Calculated results with some random noise added

beta-Ga2O3 [C2/m], F on O's site next to Ti on Ga's site
functional: approximate HSE06
transition level above valence band (+2/+1): 3.04 eV

Si2N2O [Cmc21], F on O's site next to P on Si's site
functional: approximate HSE06
transition level above valence band (+1/0): 2.39 eV

α-quartz SiO2 [P3221], vacancy of O next to a vacancy of Si
functional: approximate HSE06
remark: v_O–v_Si(-2) may not be converged
transition level above valence band (-1/-2): 3.93 eV

cubic diamond (C), complex formed by the C self-interstitial and a Mg substitutional
functional: approximate HSE06
remark: Mg_C–C_i(+2) has rearranged away from the named sites; Mg_C–C_i(+1) has rearranged away from the named sites
transition level above valence band (+2/+1): 1.97 eV

4H-SiC [P63mc], Sc on Si's site next to interstitial O
functional: approximate HSE06
transition level above valence band (+1/0): -0.08 eV

hafnon (HfSiO4), oxygen–hafnium divacancy
functional: approximate HSE06
remark: the host may rearrange around v_Hf–v_O(+2)
transition level above valence band (+2/0): 0.67 eV

HfZrO4 [Pc], F on O's site next to Sc on Hf's site, an ordered alloy
functional: approximate HSE06
transition level above valence band (-1/-2): 5.12 eV

monoclinic ZnGaInO4 [P2/m], complex formed by the O self-interstitial and a Sn atom occupying an In lattice site, ordered mixed crystal
functional: approximate HSE06
transition level above valence band (+2/+1): -0.33 eV